Estimates, from a fitted model

# ML-estimated fundamental gap [electronvolts]
RbAuS<sub>1.5</sub>Se<sub>0.5</sub>O<sub>8</sub>: 2.63
SrSiS3: 4.02
Ag<sub>3</sub>HgAu<sub>3</sub>I<sub>14</sub>: 1.12
TlBrO<sub>7</sub>Cs<sub>6</sub>: 2.59
KLuSe<sub>2</sub>: 3.28
K3LiS2: 3.25
CsSmZnS3 (space group Cmcm): 3.23
K<sub>2</sub>AgBiBr<sub>1.4</sub>I<sub>4.6</sub>: 1.98